* C4H14Cl2N2O (space group C2/c): ML-DFT-r2SCAN lattice vibrational free energy at 50 K 208.4 meV per atom
* Ba2Zn4Cu15Ru5 (space group Fmmm): ML-DFT-r2SCAN CIELAB lightness 81.3
* P11H26Au2C11N2O12 (space group C2/c): ML-r2SCAN+rVV10 average elastic wave velocity vm 1.93 km s⁻¹
* Au2HfF8 (space group P-3m1): ML-DFT-r2SCAN estimated band-gap deformation potential dE_g/d ln V -0.10 eV